A fitted model's guesses.

We ran ML-DFT (r2SCAN) on SrZrSO6 (space group Cc) and found that its highest longitudinal-optic mode frequency at the Brillouin zone centre is 1045 cm-1.

When Al8Ag7SbO17 (space group R3m) is calculated with ML-DFT (r2SCAN), the highest longitudinal-optic mode frequency at the Brillouin zone centre is 809 cm-1.